These calculated values have been blurred a little, so none is exact

With approximate HSE06, we obtain for the nearest-neighbour pair of substitutional Y on the Al site and Ti occupying one Al site in α-Al2O3 (R-3c) a binding energy (positive if they attract) (Ti_Al(0) + Y_Al(0) → Ti_Al–Y_Al(0)) of 0.31 eV.